Machine-learning estimates, not calculations

AlN, O-for-N substitution complexed with a Zr-for-Al substitution | surrogate HSE (remark: shallow levels aren't counted) | transition level ε(0/−) measured down from the CBM: 0.77 eV
3C-SiC [F-43m], Cl on C's site next to Pd on Si's site | ML-predicted HSE | binding energy E_b for Cl_C^{•••} + Pd_Si′ → (Cl_C–Pd_Si)^{••} (isolated defects minus complex): 2.46 eV
zinc-blende SiGe [F-43m], N-for-Ge substitution complexed with a vacant Ge site, ordered arrangement of the alloy atoms | ML-HSE (remark: shallow levels aren't counted) | transition level ε(0/−) measured from the VBM: 0.36 eV
GaN, Ge-for-Ga substitution complexed with an Y-for-Ga substitution | estimated HSE | binding energy E_b for neutral defects (isolated defects minus complex): 0.06 eV
GaAs, native As interstitial complexed with Na in an interstitial position | ML-estimated HSE (remark: shallow levels aren't counted) | transition level ε(+/0) measured from the VBM: 0.48 eV
Ge, Cu in an interstitial position complexed with F in an interstitial position | estimated HSE | binding energy E_b for E_F at the VBM (isolated defects minus complex): 0.22 eV
monoclinic HfO2 [P21/c], C in an interstitial position complexed with H in an interstitial position | ML-HSE (remark: shallow levels aren't counted) | transition level ε(5+/3+) measured from the VBM: 2.35 eV
α-Al2O3, C-for-O substitution complexed with a Sn-for-Al substitution | surrogate HSE (remark: shallow levels aren't counted) | transition level ε(7+/5+) measured from the VBM: 0.21 eV